Surrogate-model predictions

ML-r2SCAN+rVV10 run on cubic TaN(100)/LaZn(110) finished: work of separation = 2.18 J/m^2
ML-r2SCAN+rVV10 run on TaGe2(10-10)/TiAlN2(001) [rock salt (100)] finished: work of separation = 2.35 J/m^2
ML-r2SCAN+rVV10 run on Pbcn FeAl3Si2(001) on P63/mmc Er(0001) finished: work of separation = 3.23 J/m^2
ML-r2SCAN+rVV10 run on LaRh2(111)/Yb(100) finished: work of separation = 2.06 J/m^2
ML-r2SCAN+rVV10 run on TaO2(101)/Hf5Te4(110) finished: work of separation = 1.26 J/m^2
ML-r2SCAN+rVV10 run on R-3c Ni3C(10-14) on C2/c LuNbO4(110) (remark: this method failed a lab check: work of separation) finished: work of separation = 1.47 J/m^2
ML-r2SCAN+rVV10 run on XeF2(101)/GeSe(100) finished: work of separation = 0.26 J/m^2
ML-r2SCAN+rVV10 run on Pt2Ge3(201)/NiGe(011) finished: work of separation = 2.05 J/m^2
ML-r2SCAN+rVV10 run on Ir(001)/LaInO3(001) (remark: this method failed a lab check: a work of adhesion's change between two substrates) finished: work of separation = 2.21 J/m^2
ML-r2SCAN+rVV10 run on Zr(0001)/TiAl3(101) finished: work of separation = 3.35 J/m^2
ML-r2SCAN+rVV10 run on C2/m As2Te3(001) on Cmc21 K2S3(100) finished: work of separation = 0.25 J/m^2
ML-r2SCAN+rVV10 run on Y(0001)/SrF2(111) (remark: this method failed a lab check: a work of adhesion's change between two substrates) finished: work of separation = 0.68 J/m^2